crystal & space group & case & functional & remark & result \\
\hline
Pt7Cu on top of β-Ga2O3(001) & - & - & ML-r2SCAN with HSE06 band edges & this method failed a lab check & electron barrier 1.5 eV \\
Li2CaSiS4 & I-42m & - & ML-r2SCAN & - & mean electron mass 0.5 m_e \\
LiBiTe2S3 & Pm & - & ML-r2SCAN+rVV10 & - & energy of formation -0.5 eV/atom \\
TaN0.65O1.52/Ge & - & - & ML-r2SCAN with hybrid band edges & a learned potential made the glass; this method failed a lab check & electron barrier 1.1 eV \\
CrMn6SnN2 & P2/c & - & ML-PBEsol & - & shear modulus 106 GPa \\
GaAs0.625P0.1875Sb0.1875/Ga0.1875Al0.8125As interface on GaAs(110) & - & - & ML-HSE06 with spin–orbit coupling & this method failed a lab check & hole barrier from the first layer into the second 0.7 eV \\
SiO2-Y2O3-MgO-TiO2 glass (9.9 mol% Y2O3, 9.9 mol% MgO and 7.7 mol% TiO2, balance SiO2) & - & - & ML-r2SCAN & a learned potential made the glass & estimated gap with tail states 3.5 eV \\
ScBiN2 & Pmc21 & - & ML-r2SCAN & without LO-TO splitting & top optical phonon 658 cm-1 \\
TiSe2/1L GaTe contact & - & - & ML-r2SCAN+rVV10 & - & unrelaxed work of separation 0.2 J/m² \\
Mn3WC3O & Pm-3m & - & ML-r2SCAN & - & estimated band gap 0.0 eV \\
CoPd8Sn2S2 & Cmme & - & ML-r2SCAN & - & energy of formation -0.3 eV/atom \\
YAgSn(10-10) surface & P63mc & - & ML-r2SCAN & - & surface energy 1.4 J/m2 \\
InTaO2(10-13) surface & P63/mmc & - & ML-r2SCAN & - & surface energy 1.0 J/m2 \\
RhIn2(011) surface & Fddd & - & an ML model of the study of adsorption in HSE06+D4 (starting from r2SCAN's structures) & - & adsorption energy of OH by HSE06+D4 0.0 eV \\
Hg0.1875Zn0.8125S0.125Te0.875/Cd0.3125Mg0.6875S0.125Se0.875 interface on InP(001) & - & - & ML-HSE06 with spin–orbit coupling & this method failed a lab check & electron barrier from the first layer into the second -0.2 eV \\
Pb3SnSe2S2 & P31 & - & ML-G0W0 with spin-orbit coupling & - & estimated band gap 0.8 eV \\
MgP8N14 & Cmcm & - & ML-HSE06 & - & estimated band gap 5.2 eV \\
Al2O3-B2O3-SiO2 glass (14.8 mol% SiO2 and 13.9 mol% B2O3, balance Al2O3) & - & - & ML-r2SCAN & a learned potential made the glass & static dielectric constant 7.4 \\
Si0.83La0.17OxNy glass (N/(N+O) = 0.39) & - & - & an ML model of a learned potential & - & density 3.4 g/cm³ \\
ZnMg2S3(100) surface & Fdd2 & from the bulk band edges & ML-HSE06 & - & ionization energy 7.1 eV \\
ScVO4 & Cmcm & La on Sc's site & ML-HSE06 & further charges may be stable & transition level above valence band (+1/0) 0.8 eV \\
A15 W & - & bismuth dissolved at low concentration & ML-r2SCAN & - & heat of solution from its element 3.9 eV \\
bilayer Nb2AgTe4 & - & - & ML-r2SCAN+rVV10 & this method failed a lab check & work of separation 0.45 J/m² \\
Li8CaMg7P8 & Pmmn & - & ML-HSEsol & - & estimated band gap 2.1 eV \\